Machine-learning estimates, not calculations

compound; symmetry; system; method; remark; result
4H-SiC; -; B on the Si sublattice and an extra Mn atom between lattice sites side by side; surrogate HSE06; -; complex binding energy for total charge +1 2.43 eV
polar orthorhombic HfO2; Pca21; copper atom at an interstitial site beside a molybdenum atom occupying a hafnium site; ML-HSE06; shallow levels aren't counted; thermodynamic +1/0 level above the valence band 4.25 eV